Estimates, from a fitted model

# ML-estimated E_g [electron volts]; ML-estimated modulus of compression [GPa]; ML-estimated energy of formation [eV/atom]; ML-estimated fusion temperature [K]; ML-estimated Debye temperature [K]
K2.76Rb0.24Ta3B2O12 4.23, 146, -2.84, 1651, 433
OAs2 1.86, 22.7, -0.66, 792, 236
OCdAs 1.30, 72, -0.87, 1183, 236
ZnY2S4 2.78, 72, -1.99, 1766, 312
LiNa2.96Ag0.04TeS4 2.16, 23.1, -0.93, 746, 241
GaSnLiSe4 2.20, 28.1, -0.77, 1025, 213
BaLu2O4 4.98, 125, -3.64, 2370, 359
MgZnSnSe4 1.97, 35.6, -0.83, 1177, 222